Predictions of a model fitted to DFT for materials that may not exist (not simulated directly):

| compound | symmetry | case | method | result |
|---|---|---|---|---|
| Ca2HfZrN4 | P2/m | - | ML-r2SCAN | electronic permittivity by r2SCAN 8 |
| GeMgTe | P2_13 | (100) surface plane, from the bulk band edges | ML-HSE06 | ionization potential 5.1 eV |